Estimated by a model fitted to DFT

formula; space group; case; method; migration barrier [eV]
4H-silicon carbide; -; interstitial copper (Cuᵢ) diffusion, charge state 0; estimated HSE06; 0.99
rhombohedral yttrium oxyfluoride; -; interstitial bromine (Brᵢ) diffusion, charge state -1; surrogate r²SCAN; 1.35
rutile titania; -; interstitial indium (Inᵢ) diffusion, charge state +1; surrogate HSE06; 1.07
BN; F-43m; Co migration by the interstitial mechanism, zinc-blende, charge +3; ML-predicted HSE06; 3.37
rutile germania; -; vacancy-assisted diffusion of substitutional sulfur on oxygen sites, charge state +2; ML-estimated r²SCAN; 2.53
TiN (titanium mononitride); -; vacancy-assisted diffusion of substitutional barium on nitrogen sites; estimated r²SCAN; 3.61